crystal  space group  system  theory  remark  result
TaPO4  I41md  (100) surface, from the bulk band edges  ML-r²SCAN+U  -  ionization energy 5.9 eV
BaMg4In5  P4/mmm, no. 123  -  ML-r²SCAN  -  estimated bandgap energy 0.0 eV
barium zirconate (BaZrO3)  R-3c, no. 167  N_O  ML-HSE  further charges may be stable  E(0/−) - E_VBM 1.9 eV
TiNb4Mo3  Pmmm, no. 47  -  ML-r²SCAN  -  estimated bandgap energy 0.0 eV
TbIrS3  Cmcm, no. 63  -  ML-HSE  4f levels left out  estimated bandgap energy 1.4 eV
Ga4Si3O12  I-43d, no. 220  Ga/Si site exchange, charge: 0  ML-r²SCAN  -  defect formation energy E_form of a closely spaced antisite pair 1.6 eV
ordered Cs1.5K5Rb2.5Ag3As4  Pm, no. 6  temperature: 300  ML-r²SCAN+rVV10  -  isotopically pure average lattice thermal conductivity at room temperature (r2SCAN, BTE) 0.5 W/(m K)
PbSnO3  R3c  -  ML-r²SCAN  -  ε∞ (r2SCAN) 5.4
PaMn3H10C11O9  Cmc21, no. 36  -  ML-r²SCAN+U  -  effective mass of a hole (m*h) 20 m_e
amorphous Al70Co30 oxynitride with 15% N  -  -  ML-r²SCAN+rVV10  a learned potential made the glass  Young's modulus (Y) 153 GPa
Rb2Mn3Cl8  R-3m, no. 166  -  ML-r²SCAN+U  -  estimated bandgap energy 4.4 eV
Ta3B4/Ge (111)  -  -  ML-r²SCAN with HSE06 band edges  this method failed a lab check  barrier height ΦBn 0.7 eV
SrSiAg2Ge2Te5Se  P21, no. 4  Si_Sr  ML-HSE  further charges may be stable  E(+/0) - E_VBM 0.0 eV
chalcopyrite silver indium telluride  -  Ag vacancy hopping, ion charge: 1, path: the easiest  ML-HSE06 on a learned potential's paths  -  diffusion barrier 0.8 eV
La2Co  C2/m  (10-1) surface  ML-r²SCAN  -  work function φ 2.6 eV
RhGa on AlAs(110)  -  -  ML-r²SCAN  -  interfacial energy 0.9 J/m2